Properties predicted by machine learning for known or invented materials (not calculations):

[ML-DFT (r2SCAN)] AsGeRh2 (No. 14): interband ε2 (1.25 eV) = 22
[ML-r2SCAN+rVV10] ordered Ga0.5Al0.5Sb (No. 122): cohesive energy with spin-orbit coupling = 3.3 eV/atom